Estimates for ideal, clean interfaces

ML-predicted r2SCAN+rVV10 run on P4/nmm SnO(001) on I-42d CaGeN2(001) finished: interfacial work of separation = 0.8 J m-2
ML-predicted r2SCAN+rVV10 run on L10 MnPt(101)/hexagonal MoC(10-10) interface finished: interfacial work of separation = 3.8 J m-2